Within ML-r2SCAN with HSE06 band edges, a vacant Sr site in Mg<sub>2</sub>Sr<sub>2</sub>O<sub>2</sub>SeS (P2<sub>1</sub>/m, #11) (in the growth environment that most promotes this defect) (remark: further charges may be stable) is found to have a formation energy at the VBM for charge state +2 of 2.90 eV.